Within ML-r²SCAN, the silicon–carbon anti-site defect pair in orthorhombic Si₃C₄ [Pbam] (charge: 0) is found to have a formation energy of a pair of neighbouring anti-site defects of 4.36 eV. Within ML-r²SCAN, rhombohedral Y₃W₃CN₇ [R3m] is found to have a room-temperature resistivity of 99 μΩ-cm. trigonal RuGaPo₂ [P3m1] was studied in ML-r²SCAN, where its enthalpy of formation equals -0.02 eV atom⁻¹. Within ML-HSE, monoclinic MgN₄H₈Ge₂ [P2₁/m] is found to have an estimated VBM–CBM gap of 3.64 eV. Within ML-HSE, monoclinic Tb₂CoSi₂ [C2/m] (remark: 4f levels left out) is found to have an estimated VBM–CBM gap of 0.00 eV. Within ML-HSE, monoclinic MnGaO₃ [C2/m] is found to have an enthalpy of formation of -1.95 eV atom⁻¹. a cubic ordered Cs₀.₇₅Rb₀.₂₅Au(111) slab [Im-3m] was studied in ML-r2SCAN+rVV10, where its surface formation energy equals 0.32 J/m². Within ML-HSE, H on O's site in ZnInGaO4 [R3m] (remark: further charges may be stable) is found to have a (0/+1) donor level above the valence band of 3.02 eV. Within ML-r²SCAN, the F-terminated diamond(111)/TaC interface is found to have an interfacial energy of -3.40 J/m². Within ML-HSE, monoclinic Na₂Ga(H₂As₂O₇)₂·4H₂O [P2₁/m] is found to have an estimated VBM–CBM gap of 1.78 eV. orthorhombic La₆BO₆N₃ [Cmc2₁] was studied in ML-r²SCAN, where its modulus of rigidity (G) equals 50 GPa. tetragonal PrIr₄Mg₄ [P4₂/n] was studied in ML-r2SCAN+rVV10, where its modulus of rigidity (G) equals 42.4 GPa. tetragonal Sc₂NbZn₁₇Cr₈ [I4mm] was studied in ML-r²SCAN, where its bulk elastic modulus equals 98 GPa. tetragonal Tl₂WO₄ [I4/mmm] was studied in ML-r²SCAN, where its electronic part of the relative permittivity (εel) equals 5.97. Within ML-r2SCAN with HSE06 band edges, In on Ge's site in Ag2GeTe3 [Cmc21] (in the growth that favours it most) (remark: further charges may be stable) is found to have a defect formation enthalpy with the Fermi energy at midgap of 0.30 eV. Within ML-r²SCAN, the Fe₃Cr/amorphous Al₂O₃ interface, interfacial oxygen 7 nm⁻² (remark: a learned potential made the glass) is found to have a rigid work of separation of 1.91 J/m².